Output of a DFT surrogate for possibly hypothetical materials

Calculations on a-Si₂₉.₇Ta₄.₇Y₁.₄O₄₆.₂N₁₈ with an ML model of a learned potential yield a mass density (ρ) of 3.38 g/cm³.
With an ML model of a learned potential, we obtain for amorphous Se65Y35 oxynitride with 32% N a mass density (ρ) of 4.47 g/cm³.